Machine-learning estimates, not calculations

At the ML-estimated HSE06 level, B on Hf's site next to N on O's site in monoclinic HfO2 [P21/c] (remark: shallow levels aren't counted) shows a (2-/3-) thermodynamic transition level above the valence band edge of 5.59 eV.